Estimates, from a fitted model

# ML-estimated lattice parameter a [ångströms]
Os2Pd (Fd-3m) is 2.90
As7Nb3 (I-43m) is 7.0
NiBiBrO2 (I4/mmm) is 4.06
BiMnPS (P4/nmm) is 4.05
K2CrF6 (P-3m1) is 6.01
Mg(GaGe)2 (P-3m1) is 4.14
Zr0.6Hf2.4Si2 (P4/mbm) is 6.7
CsFe2Bi2 (I4/mmm) is 4.50
AlSnSe2 (I4/mcm) is 6.5
CaCo2Sn2 (I4/mmm) is 4.21
Na0.1K0.9Ag2PS4 (I-42m) is 6.7
InBr3O9 (R-3) is 8.9
NRh2 (Fd-3m) is 5.80
Ba2Gd (I4/mmm) is 5.07
BaCdCe2O5 (I4/mcm) is 6.7
Re3Ge (Pm-3n) is 5.31
BaPbRu2O6 (Pm-3m) is 4.38
LaNi0.4Si2Fe1.6 (I4/mmm) is 4.06
NaSb3H10 (P6_3) is 7.5
V1.02Fe0.98 (Pm-3m) is 2.93
Cl2CuS2Sr2 (I4/mmm) is 4.25
TlP3 (P-3c1) is 8.6
TiZn (P4/nmm) is 2.99
Zr2Al0.73Pb0.27C (P63/mmc) is 3.43
Cu0.89Sn0.13Ge2.47P2.5 (F-43m) is 8.3
Cd3S2 (P-3m1) is 7.1
Fe2.76Ga0.0056Al0.0644O4 (Fd-3m) is 7.6
Na2H2PtC4S4O (P6_1) is 10.9
KAuBr3 (P-3) is 7.7
K4Na2Ni2O5 (P4_2/mnm) is 6.9
Co2BH8C4N2O3 (P321) is 8.5
GdPdRh4Ge2 (R-3m) is 5.84